Estimates, from a fitted model

# ML-estimated average atomic volume [Å³]; ML-estimated heat of formation [eV per atom]; ML-estimated modulus of elasticity [GPa]
H7C4S2INCl: 14.3 -0.08 13.0
Ag2Ba2CoO2S2: 18.8 -1.54 85
B7Nd3V: 12.7 -0.59 268
MoSr0.9Ba0.1SeO6: 14.7 -2.05 63
AsH2ONF10: 12.3 -1.52 14.6
Ba3SmPt2O9: 15.2 -2.30 124
H3C2BrO: 12.2 -0.31 14.2
BaH4NiZr: 12.4 -0.55 87